compound  symmetry  method  result
Fe3Ge2Pb  P6/mmm  ML-r2SCAN meta-GGA  plasma frequency 2.39 eV
Pd5SeY(111)  P4/mmm  ML-r2SCAN+rVV10  surface energy 1.35 J/m²